* AlP0.625As0.375/In0.3125Ga0.6875As0.5P0.5 interface grown on AlP(001): ML-HSE06 + spin-orbit coupling (remark: this method failed a lab check) conduction band discontinuity ΔE_c (positive if higher in the second layer) 0.37 eV
* amorphous Al46Ac31Sr23 oxide: ML-r²SCAN (remark: a learned potential made the glass) form. energy -3.24 eV/atom
* monoclinic YK2SbTe4 [P2/m, no. 10]: ML-r2SCAN+rVV10 E_form -1.14 eV/atom
* Sr0.5Ba0.5TiO3/SrTi0.75Hf0.25O3 interface grown on SrTiO3(001): an ML model of a dielectric-dependent hybrid + spin-orbit coupling (remark: this method failed a lab check) conduction band discontinuity ΔE_c (positive if higher in the second layer) 0.08 eV
* Ni0.92N0.04Si0.04 glass (density 3.354 g/cm³): ML-r2SCAN+rVV10 (remark: a learned potential made the glass) Young's modulus (Y) 306 GPa
* tetragonal Os4TaHfSc2 [P4/mmm, no. 123]: ML-r²SCAN bulk resistivity at room temperature 3.45 μΩ-cm
* Al0.63Ta0.33Si0.04O1.85 glass: an ML model of a learned potential ρ 4.81 g/cm^3
* (102) orthorhombic InPtSr surface [Pnma, no. 62]: ML-r2SCAN+rVV10 work function Φ 3.00 eV
* monoclinic ZnAlO5As [P2_1/c, no. 14]: ML-r2SCAN and HSE06 static ε_r 6.9
* rhombohedral Mo2CSe2 [R-3m, no. 166]: ML-r²SCAN elastic shear modulus 38.0 GPa
* trigonal AgTlSeBr6 [P-31c, no. 163]: ML-r2SCAN+rVV10 m_e* 0.76 mₑ
* aluminum silicon oxynitride glass (Al0.65Si0.35O1.552N0.082): an ML model of a learned potential ρ 2.69 g/cm^3
* amorphous Ge4Te86Se10: ML-r2SCAN+rVV10 (remark: a learned potential made the glass) ρ 5.59 g/cm^3
* orthorhombic VMgCuO4 [Cmcm, no. 63], point defect Er_Mg: ML-r2SCAN with HSE06 band edges (remark: further charges may be stable; 4f levels left out) (+1/0) donor level above the valence band 1.77 eV
* cobalt(10-10)/1L-Sb2Te3 contact: ML-r2SCAN+rVV10 with HSE06 band edges (remark: this method failed a lab check) Φ_Bn -0.26 eV
* indium arsenide/In0.875Al0.125As0.4375P0.5625 interface grown on GaSb(001): ML-HSE06 + spin-orbit coupling (remark: this method failed a lab check) valence band discontinuity ΔE_v (positive if higher in the first layer) 0.14 eV